Machine-learning estimates (not first-principles results):

ML-r2SCAN predicts that Sr2RhSnO6 (#14) has a hole mass of 4.2 m_e.
ML-r2SCAN predicts that the (0001) face of AcAgZr2N4 (#164) has an ionization potential of 2.90 eV.
ML-r2SCAN+rVV10 gives the (105) face of Ac2SnTe (#141) a work function of 3.26 eV.
ML-r2SCAN predicts that Cd2GaPN4 (Pmn21) (at 300 K) has an isotopically pure lattice thermal conductivity of 17.6 W/(m K).
ML-LDA predicts that Nb2RuAl3 (#194) has a shear modulus of 100 GPa.
ML-BEEF-vdW, on RPBE's structures predicts that the (12-31) face of Ca2Ni12As7 (#174) has an adsorption energy of Cl by BEEF-vdW of -1.66 eV.
ML-r2SCAN+rVV10 predicts that melt-quenched amorphous lutetium titanium oxide (Ti/(Lu+Ti) = 0.25) (remark: a learned potential made the glass) has a formation energy of -3.66 eV/atom.
ML-r2SCAN predicts that In and Cu on each other's sites in CaCu4In8 (I4/mmm) (charge: 0) has an energy to exchange two nearby atoms of 0.51 eV.
ML-r2SCAN+rVV10 predicts that CsP4O3SF9 (#4) has a hole mass of 9.6 m_e.
ML-r2SCAN with HSE06 band edges predicts that Be5Au/Si(110) (remark: this method failed a lab check) has an electron barrier of 0.58 eV.
ML-r2SCAN on a learned potential's paths predicts that germanium vacancy hopping in La2NiGe (#62) (path: the easiest) has a migration barrier of 1.53 eV.
ML-r2SCAN+rVV10 predicts that single-layer WS2 contacted by ZrN(100) has a unrelaxed work of separation of 1.05 J/m².
ML-r2SCAN gives a dilute Mg solute in Mn (#217) a heat of solution from its element of 0.16 eV.
ML-r2SCAN+U predicts that Ga7Ti8SbF48 (#2) has a bulk modulus of 24.1 GPa.
ML-r2SCAN+rVV10 gives two-layer AcAgP2Se6 (remark: this method failed a lab check) a work of separation of 0.264 J/m².
ML-r2SCAN gives NaPtPaS3 (#63) a bulk modulus of 47.4 GPa.
ML-r2SCAN+rVV10 predicts that the (11-21) face of ZrTiTe2 (#187) has a work function of 3.58 eV.
ML-r2SCAN+rVV10 predicts that two-layer SbAsO4 (remark: this method failed a lab check) has a work of separation of 0.436 J/m².
ML-r2SCAN+rVV10 with HSE06 band edges predicts that the Bi2TeO6(110)/rhombohedral MoS2(0001) heterointerface has a valence offset (film less substrate) of -1.46 eV.
ML-r2SCAN predicts that Sr6NbTeN3F5 (#2) has a static dielectric constant of 12.9.
an ML model of a learned potential gives melt-quenched amorphous silicon aluminum yttrium oxide (Al/(Si+Al+Y) = 0.34, Y/(Si+Al+Y) = 0.06) a density of 2.53 g/cm³.
ML-r2SCAN predicts that Ti2VAs8Rh7W4 (#157) has a formation energy of -0.49 eV per atom.
ML-HSE06 predicts that ThTi6N2 (#2) has an estimated band gap of 0.00 eV.
ML-r2SCAN on a learned potential's paths predicts that mercury vacancy hopping in Hg3As2O8 (#64) (ion charge: 2, path: the easiest) has a migration barrier of 0.87 eV.
ML-r2SCAN+rVV10 predicts that Ca4SbSe3 (#71) has an estimated band gap of 0.00 eV.
ML-r2SCAN gives Sr2Ca3Si2N6 (#15) a formation energy of -1.29 eV per atom.
ML-HSE06 predicts that CaMg14VO16 (#123) has an electronic permittivity of 3.11.
ML-r2SCAN predicts that melt-quenched amorphous Si-Ti-O (cation ratio Si:Ti = 66:34) (remark: a learned potential made the glass) has an estimated gap with tail states of 3.44 eV.
ML-r2SCAN+rVV10 predicts that Pd3Sn(110)/TiB2(0001) (remark: this method failed a lab check) has a work of separation of 4.63 J/m².
ML-r2SCAN predicts that the (221) surface of ScPt3 (Pm-3m) has a surface energy of 2.18 J/m².
ML-r2SCAN+rVV10 with HSE06 band edges gives a Nb3Si2(110) contact to As2Se3(010) (remark: this method failed a lab check) an electron barrier of 1.25 eV.
ML-r2SCAN+rVV10 with HSE06 band edges gives P213 RhSi(100) on Pa-3 MgTe2(100) (remark: this method failed a lab check) an electron barrier of 1.06 eV.